Machine-learning estimates for materials that may not exist (not first-principles results):

When a-Ge37Sb21Te42 is calculated with ML-r2SCAN+rVV10 (remark: a learned potential made the glass), the energy of formation ΔEf is 0.1 eV/atom.
When NbZn on amorphous ZrO2 is calculated with ML-DFT-r2SCAN (remark: a learned potential made the glass; this method failed a lab check), the effective work function is 3.9 eV.